Estimated by a model fitted to DFT

{"compound": "monoclinic HfO2", "system": "As on O's site next to Li on Hf's site", "method": "ML-estimated HSE06", "remark": "shallow levels aren't counted", "transition level above valence band (0/-2) [eV]": 3.22}
{"compound": "wurtzite AlN", "system": "1NN complex of substitutional Si on the N site with the Fe_Al substitutional defect", "method": "ML-estimated HSE06", "binding energy (positive if they attract) (Fermi level at the conduction band's bottom) [eV]": -0.04}
{"compound": "hafnon (HfSiO4)", "system": "Al on Hf's site next to Mg on Si's site", "method": "surrogate HSE06", "remark": "shallow levels aren't counted", "-2/-3 charge-state transition energy above the VBM [eV]": 2.42}
{"compound": "crystalline InGaZnO4, with Ga and Zn ordered in rows", "system": "nearest-neighbor pair of a Zn interstitial and a Be_Ga substitution", "method": "ML-predicted HSE06", "remark": "shallow levels aren't counted", "thermodynamic charge transition level (+2/+1) from the valence band [eV]": 0.58}
{"compound": "BN", "space_group": "P63/mmc", "system": "+3 state of Cr(i), hexagonal", "method": "estimated r2SCAN", "hopping barrier for long-range diffusion [eV]": 0.87}
{"compound": "YF3", "space_group": "Pnma", "system": "palladium migration by the interstitial mechanism, orthorhombic, charge +2", "method": "estimated r2SCAN", "migration enthalpy [eV]": 1.68}
{"compound": "AlAs", "space_group": "F-43m", "system": "Br migration by the vacancy mechanism, zinc-blende, on As's site, paired with a vacancy of As, charge -1", "method": "ML-predicted r2SCAN", "kinetic barrier to long-range diffusion [eV]": 2.86}
{"compound": "zinc-blende InP", "space_group": "F-43m", "system": "Ga at a P site paired with Nb substituting for In", "method": "ML-estimated HSE06", "remark": "shallow levels aren't counted", "+2/+1 level relative to the VBM [eV]": 0.23}
{"compound": "4H-SiC", "space_group": "P63mc", "system": "B_C-N_i complex", "method": "estimated HSE06", "binding energy of the complex formed via B_C(0) + N_i(+1) → B_C–N_i(+1) [eV]": 2.57}
{"compound": "cubic BAs", "system": "Sb on B's site next to interstitial Co", "method": "surrogate HSE06", "remark": "shallow levels aren't counted", "transition level above valence band (+1/0) [eV]": 1.46}
{"compound": "fluorite CaF2", "system": "Ni atom at an interstitial site beside the F vacancy", "method": "ML-predicted HSE06", "remark": "shallow levels aren't counted", "+2/+1 charge-state transition energy above the VBM [eV]": 4.31}
{"compound": "rutile TiO2", "space_group": "P42/mnm", "system": "Lu atom occupying a Ti site next to a N_i interstitial", "method": "ML-estimated HSE06", "binding energy of the neutral pair [eV]": 1.72}